Machine-learning estimates, not calculations

1. Pm-3m TiRu(100) on P4/mcc TaTe4(100): ML-estimated r2SCAN+rVV10 W_sep 2.46 J/m2
2. C2/m Ni3Sn4(001) on Pm-3m UO3(100): ML-estimated r2SCAN+rVV10 (remark: this method failed a lab check: work of separation) W_sep 0.94 J/m2
3. SrMg(110)/Ti2C(100): ML-estimated r2SCAN+rVV10 W_sep 1.81 J/m2
4. NbSe2(0001)/CaCl2(010): ML-estimated r2SCAN+rVV10 (remark: this method failed a lab check: work of separation) W_sep 0.19 J/m2
5. SrMg2As2(10-11)/SrS(100): ML-estimated r2SCAN+rVV10 W_sep 0.88 J/m2
6. P63/mmc Mg(0001) on P41212 Ti5Si4(001): ML-estimated r2SCAN+rVV10 W_sep 1.98 J/m2
7. P4/mmm FePd(101) on R-3m NaN3(11-20): ML-estimated r2SCAN+rVV10 (remark: this method failed a lab check: work of separation) W_sep 0.64 J/m2
8. ThIr5(0001)/bcc W(110): ML-estimated r2SCAN+rVV10 W_sep 6.38 J/m2
9. KHoS2(10-11)/SnS(100): ML-estimated r2SCAN+rVV10 W_sep 0.32 J/m2
10. WSe2(0001)/BaMg2P2(0001): ML-estimated r2SCAN+rVV10 W_sep 0.44 J/m2
11. Pb(100)/Mg(10-11): ML-estimated r2SCAN+rVV10 W_sep 1.11 J/m2
12. BaNb7O9(001)/WC(11-20): ML-estimated r2SCAN+rVV10 W_sep 1.79 J/m2
13. Y3Ge5(011)/Cr3C2(001): ML-estimated r2SCAN+rVV10 W_sep 3.1 J/m2
14. TaNi2(110)/Cu2MgSiSe4(010): ML-estimated r2SCAN+rVV10 (remark: this method failed a lab check: work of separation) W_sep 1.72 J/m2
15. TiSi2(111) (Fddd)/Pd(111): ML-estimated r2SCAN+rVV10 W_sep 4.09 J/m2
16. YbHg(100)/ZrH2(112): ML-estimated r2SCAN+rVV10 W_sep 1.87 J/m2
17. NiAl(110)/RbHoSe2(10-14): ML-estimated r2SCAN+rVV10 (remark: this method failed a lab check: work of separation) W_sep 0.76 J/m2
18. CuAl2(211)/monoclinic MoO2(100): ML-estimated r2SCAN+rVV10 W_sep 1.81 J/m2
19. Ru2B3(10-10)/HfH2(101): ML-estimated r2SCAN+rVV10 W_sep 3.79 J/m2
20. YSi(010)/Ti5Si3(10-11): ML-estimated r2SCAN+rVV10 W_sep 2.58 J/m2
21. Ti3Se4(10-10)/LaPb3(110): ML-estimated r2SCAN+rVV10 W_sep 1.31 J/m2
22. Fm-3m Pt(100) on I41md TaAs(103): ML-estimated r2SCAN+rVV10 W_sep 3.63 J/m2
23. BaMoO3(100)/Zr3Te(100): ML-estimated r2SCAN+rVV10 W_sep 3.09 J/m2
24. P3121 IrGe4(0001) on P6/mmm AlB2(0001): ML-estimated r2SCAN+rVV10 W_sep 2.72 J/m2